Surrogate-model predictions

{"formula": "HfO2", "case": "Hf-site In with an adjacent Hf vacancy in charge state -5, monoclinic", "xc": "surrogate r2SCAN", "migration barrier [eV]": 2.32}
{"formula": "zinc-blende CdTe", "case": "S on interstitial sites in charge state -2", "xc": "estimated r2SCAN", "hopping barrier for long-range diffusion [eV]": 1.07}
{"formula": "α-GaN", "case": "nearest-neighbour configuration of Re occupying one Ga site and one W atom in place of a host Ga atom", "xc": "ML-HSE06", "remark": "shallow levels aren't counted", "ε(+3/+2) referenced to the valence band edge [eV]": 1.35}
{"formula": "GeO2", "case": "+4 state of C on interstitial sites, rutile", "xc": "surrogate HSE06", "kinetic barrier to long-range diffusion [eV]": 1.47}